Ca0.5Pb0.5Zr0.5Hf0.5O3/potassium tantalate heterostructure on a (001) SrTiO3 substrate
functional: an ML model of a dielectric-dependent hybrid+SOC
remark: this method failed a lab check
valence band step from KTaO3 to Ca0.5Pb0.5Zr0.5Hf0.5O3: 1.33 eV

TaCu3 in P4/mmm, tetragonal
functional: ML-DFT (PBEsol)
shear modulus G: 58 GPa

1L WSSe (Se side down) supported on niobium diselenide
functional: ML-r²SCAN+rVV10 with HSE06 band edges
remark: this method failed a lab check
electron injection barrier: 1.97 eV

(1 0 -1) Cs3RbPtTe surface in P21/m, monoclinic, from the bulk band edges
functional: ML-r²SCAN+rVV10
ionization energy: 2.62 eV